Machine-learning estimates for known or invented materials (not simulated directly).

Compound; Method; γ_int [J m-2]
La5Si3/GaN(10-10) contact; ML-r2SCAN meta-GGA; 0.08
TaN/CdZnTe2(001) contact; ML-r2SCAN meta-GGA; -0.48